Machine-learning estimates, not calculations

With estimated r2SCAN+rVV10, we obtain for cubic ZnS(110)/orthorhombic Na$_2$S$_5$(001) a work of separation of 0.45 J/m².
Calculations on P63/mmc BN(0001) on P-3m1 HfSe2(0001) with estimated r2SCAN+rVV10 yield a work of separation of 0.33 J/m².
Calculations on C2/m Pt3Si(11-1) on Pnma LaGaO3(110) with estimated r2SCAN+rVV10 (remark: this method failed a lab check: work of separation) yield a work of separation of 1.47 J/m².
Calculations on I4/mmm In(110) on Cmce P(010) with estimated r2SCAN+rVV10 (remark: this method failed a lab check: work of separation) yield a work of separation of 0.47 J/m².